Estimates, from a fitted model

Columns: ML-estimated bulk modulus [gigapascals]; ML-estimated enthalpy of formation from the elements [eV/atom]; ML-estimated Debye characteristic temperature [K]
LaNb6S7C3 100 -1.13 368
Ba2NiSrO6 (No. 225) 90 -2.20 319
Na24S136 12 -0.33 201
K4Cr2CdGe4Se14 25 -0.76 182
PdOs4 340 0.05 421
Se5Si3 17 -0.54 173
GaZnO2 130 -1.93 413
SrMoH4O6 38 -1.79 327
Ca3La2Ge3O12 110 -2.98 437
Al6O 90 -0.58 516
Sm2Ge2O7 140 -2.91 439
CaP2 50 -0.87 401
Ni3Sc2Se2 100 -0.95 321
LiYCr4O8 180 -2.69 595
Ca0.12O4WZn0.88 140 -2.19 354
NiTe3Se2Ge4 44 -0.23 209
Ba0.3Fe0.7Te0.92 28 -0.69 170
B2H 45 -0.02 769
YbSbF8 32 -3.14 271
Fe0.31Mn0.69 130 -0.05 434
Ta2.62Ga0.38 200 -0.10 267
Ho4Ti4PtSe2S14 71 -1.67 285
K2BeO2 49 -2.13 377
CuIF 31 -0.91 178